SrMn₂GeO₃N₂ (P2₁2₁2₁, orthorhombic) by ML-r2SCAN shifted to the HSE06 gap → refractive index at 589 nm 2.24
Rb₂Pt₃S₄ (Fmmm, orthorhombic) by ML-r2SCAN+rVV10 shifted to the HSE06 gap → refractive index at 589 nm 2.76
ZnMnH₆ (R3̄, rhombohedral) by ML-r2SCAN+U shifted to the HSE06 gap → refractive index at 589 nm 2.26
YSb7Te12 (C2/m) by ML-r2SCAN+rVV10 shifted to the HSE06 gap → refractive index at 589 nm 5.33
KLaTi₂O₆ (C2/c, monoclinic) by ML-r2SCAN shifted to the HSE06 gap → refractive index at 589 nm 1.89
ordered SnTe₀.₂₅Se₀.₇₅ (Pmn2₁, orthorhombic) by an ML model of an independent-particle absorption spectrum (r2SCAN+rVV10, shifted to HSE06's gap) → refractive index at 589 nm 4.94
Li3Sr2NbN4 (C2/c) by ML-r2SCAN shifted to the HSE06 gap → refractive index at 589 nm 2.39
TlAsI₄ (C2/m, monoclinic) by ML-r2SCAN+rVV10 shifted to the HSE06 gap → refractive index at 589 nm 3.42
CaBeI₄ (P2₁/c, monoclinic) by ML-r2SCAN+rVV10 shifted to the HSE06 gap → refractive index at 589 nm 2.01
C₁₂H₁₆Br₂N₂Na₂O₇Se₂ (C2, monoclinic) by ML-r2SCAN+rVV10 shifted to the HSE06 gap → refractive index at 589 nm 1.82
CsYMnI₆ (P312, trigonal) by ML-r2SCAN+U+rVV10 shifted to the HSE06 gap → refractive index at 589 nm 1.97
Ag3Rh(PO4)2 (C2/m) by ML-r2SCAN shifted to the HSE06 gap → refractive index at 589 nm 2.10
V₁₀H₁₇I₇O₂ (P1̄, triclinic) by ML-r2SCAN+rVV10 shifted to the HSE06 gap → refractive index at 589 nm 2.63
GaZr₂TaO₈ (P1̄, triclinic) by ML-r2SCAN shifted to the HSE06 gap → refractive index at 589 nm 2.16
C₁₀H₈F₂O₄ (P1̄, triclinic) by ML-r2SCAN+rVV10 shifted to the HSE06 gap → refractive index at 589 nm 1.77
CaCr3Ti4O12 (Im-3) by ML-r2SCAN+U shifted to the HSE06 gap → refractive index at 589 nm 2.74
Fe2MoO6 (P42/mnm) by ML-r2SCAN+U shifted to the HSE06 gap → refractive index at 589 nm 2.97
RbTaH₂Cl₈ (P1̄, triclinic) by ML-r2SCAN shifted to the HSE06 gap + SOC → refractive index at 589 nm 1.88
HoSbO₄ (I4₁/amd, tetragonal) by ML-r2SCAN shifted to the HSE06 gap → refractive index at 589 nm 1.92
C₁₉H₁₅NO₃S (P1̄, triclinic) by ML-r2SCAN+rVV10 shifted to the HSE06 gap → refractive index at 589 nm 1.93
H₃₃Ir₂C₃₀BrO₃ (I4̄2m, tetragonal) by ML-r2SCAN+rVV10 shifted to the HSE06 gap → refractive index at 589 nm 1.89
AgScBr₄ (P2/m, monoclinic) by ML-r2SCAN shifted to the HSE06 gap + SOC → refractive index at 589 nm 2.16
GaVO₄ (R3̄, rhombohedral) by ML-r2SCAN shifted to the HSE06 gap → refractive index at 589 nm 1.86
O₂H₅N₃S₂ (P2₁, monoclinic) by ML-r2SCAN+rVV10 shifted to the HSE06 gap → refractive index at 589 nm 1.90